Estimates for ideal, clean interfaces

1. Rh<sub>2</sub>P (110) (Fm-3m) grown on Hf (10-11) (P6<sub>3</sub>/mmc): ML-predicted r2SCAN+rVV10 work of separation 4.2 J/m²
2. Pnma LaAsTe(001) on P63/mmc WSe2(0001): ML-predicted r2SCAN+rVV10 work of separation 0.4 J/m²